Machine-learning estimates, not calculations

{"formula": "ZrPtGe(100)/FeAs2(010)", "xc": "ML-estimated r²SCAN+rVV10", "remark": "this method failed a lab check: work of separation", "work of separation [J/m²]": 3.06}
{"formula": "YCo5(10-10)/tetragonal BaTiO3(100)", "xc": "ML-estimated r²SCAN+rVV10", "remark": "this method failed a lab check: work of separation", "work of separation [J/m²]": 2.4}
{"formula": "Im-3m Cr(110) on F-43m CdSe(100)", "xc": "ML-estimated r²SCAN+rVV10", "remark": "this method failed a lab check: work of separation", "work of separation [J/m²]": 1.91}